Rough figures, taken from calculations and perturbed at random

With approximate HSE06, we obtain for Liᵢ-Li(Ga) in gallium mononitride a trap depth Ec − Et (0/-) of 2.71 eV. With approximate r²SCAN, we obtain for Cl migration by the vacancy mechanism in Y2O3 [Ia-3] (bixbyite, on O's site, paired with a vacancy of O, charge +3) an Em (3D) of 1.71 eV.